About these data: all values are estimated by a machine-learned model of the named method and are neither calculated nor measured. Some random noise has been added.

Q: What is the ML-predicted r2SCAN work of separation (relaxed separated slabs minus the joined interface, per unit area, with the impurity on its preferred side) for the V(110)/Zr-ended 211 MAX-type Zr2SnC(0001) interface with 9.2e14 Cl atoms per square centimetre (remark: not checked against measurements)? A: about 0.14 J/m2.
Next is the interface between Nb(110) and tetragonal zirconia-type HfO2(101) containing 5.9 atoms/nm² of Cr (remark: not checked against measurements), where ML-predicted r2SCAN puts the relaxed adhesion energy (work per area to split the interface, minimized over which surface keeps the impurity) at about 1.2 J/m².
If you need the binding energy (drop in energy from two distant neutral defects to one neutral pair) for the nearest-neighbour pair of Ca substituting for Si and the Sc_Si substitutional defect in silicon, ML-predicted HSE06 gives about 2.6 eV.
As for the Be-on-Ge substitution at the Zr5Ge3/Ge(110) interface (remark: an idealized interface), the interfacial dopant segregation energy with ML-predicted r2SCAN comes out at about -0.79 eV.
ML-predicted r2SCAN puts the segregation energy (final minus initial energy as the dopant leaves the semiconductor interior for the best interface site) for W at an interstitial site located at the Si(001)/amorphous HfSiO4 boundary (remark: an idealized interface; a learned potential made the glass) at about 0.2 eV.
In the ML-predicted HSE06 description of a pair of adjacent defects in GaP (F-43m) comprising one Ni atom in place of a host Ga atom and vanadium at an interstitial site, the pairing energy (isolated neutral defects minus neutral pair, positive if bound) is 1.98 eV.
We report the ML-predicted HSE06 pair stabilization energy (energy saved by combining two neutral defects into a neutral complex) for the nearest-neighbour pair of a single Sb atom replacing Si and an interstitial Ni atom in SiGe, ordered as zinc blende (the real alloy is random) as 0.4 eV.
The short answer is that the ML-predicted HSE06 defect-pair binding energy for a single Co interstitial as a nearest neighbour of the C_N substitutional defect in bulk hexagonal BN (remark: all defects neutral) is 4.4 eV.
ML-predicted HSE06 pairwise binding energy for an interstitial Fe atom next to an extra W atom between lattice sites in Al2O3 (C2/m) (remark: all defects neutral): about 2.81 eV.
The predicted best-site segregation energy for an interface between Cu (fcc) and Ge(110) containing an extra H atom between lattice sites (remark: an idealized interface), using ML-predicted r2SCAN, is about -1.10 eV.
